Estimates, from a fitted model

Columns: ML-estimated cell parameter a [angstroms]; ML-estimated coefficient of thermal conductivity [W/mK]; ML-estimated Young's modulus E [GPa]; ML-estimated atomic volume [Å³ per atom]; ML-estimated fusion temperature [K]
tetragonal La₂S₂Cu (P4/mbm) is 6.87 11.4 92 23.2 1697
rhombohedral potassium barium zinc fluoride (KBa₂Zn₂F₉) (R-3m) is 5.833 1.32 63 15.11 1113
hexagonal ScTlCe intermetallic (P-62m) is 5.893 1.70 69 27.6 1439
Ta2.1Ti0.9AlC2 (P63/mmc) is 3.075 23.1 345 12.87 2644
cubic lithium osmium phosphide (LiOs₄P₁₂) (Im-3) is 7.52 8.0 232 15.10 1699
rhombohedral CaZn₂P₂O₈ (R-3) is 8.18 1.83 73 13.10 1382
Zn0.4575Be0.1525Mn0.45Fe1.94O4 (Fd-3m) is 8.98 5.7 169 10.60 1677
tetragonal Mg₂SiCo₅P₂ (P4/mbm) is 7.64 13.9 231 12.09 1562
tetragonal Sr₂NiO₂Zn₂Se₂ (I4/mmm) is 3.998 2.05 95 17.53 1533
Ba3Y2O5Br2 (I4/mmm) is 4.310 1.78 82 20.9 1865
cubic Lu₂FeSbO₇ (Fd-3m) is 9.29 2.90 228 11.84 1933
SmAu4Si2 (I4/mmm) is 5.272 16.4 100 18.09 1344
hexagonal strontium manganese antimonide (SrMnSb) (P6₃/mmc) is 4.489 3.23 67 28.2 1539
HgBi2Te4 (R-3m) is 4.481 0.79 43.6 32.7 818
tetragonal Rb₄BiSbCl₁₂ (I4₁/amd) is 10.33 0.438 17.5 30.3 831
tetragonal Ti₁₂Fe intermetallic (I4/mmm) is 6.196 11.1 100 16.93 1507
cubic indium cobalt oxide (InCo₃O) (Pm-3m) is 3.823 12.0 180 11.85 1420
hexagonal cadmium bismuth scandium selenide (Cd₀.₉₆₇₂Bi₀.₀₃₅₄Sc₀.₀₀₆₂Se₀.₉₉₁₂) (P6₃mc) is 4.435 3.01 39.6 28.1 1406
hexagonal GeHgLu (P6₃/mmc) is 4.425 6.3 91 21.3 1339
hexagonal hafnium sulfide (HfS) (P6₃/mmc) is 3.333 10.6 240 16.86 2514
hexagonal V₁.₆Si₀.₄AsC (P6₃/mmc) is 3.151 18.0 252 12.20 1913
hexagonal chromium gallium oxide (Cr₂GaO) (P6₃/mmc) is 3.222 5.4 182 12.07 1463
YSnPd (F-43m) is 7.43 14.4 122 21.7 1729
MoNiRu2 (P63/mmc) is 4.020 36.6 357 13.37 1979
hexagonal LuScIn intermetallic (P-62m) is 5.588 11.8 91 24.7 1644
trigonal sodium tin antimonide (Na₄SnSb₆) (P-3) is 9.00 0.86 27.8 30.9 715
cubic molybdenum nitride (MoN₂) (Pa-3) is 4.468 54 440 9.56 1882
hexagonal lutetium platinum silicide (LuPt₂Si) (P6₃/mmc) is 4.729 14.9 197 16.81 2022
tetragonal CaNiPF (P4/nmm) is 3.805 8.1 111 14.98 1431
Sc4MnZnS8 (P-4) is 10.48 2.75 86 20.6 1669
CaYV2O7 (Fd-3m) is 10.52 2.18 132 12.85 1652
hexagonal Si₃Ir₇ (P6₃mc) is 6.68 8.8 289 13.58 1923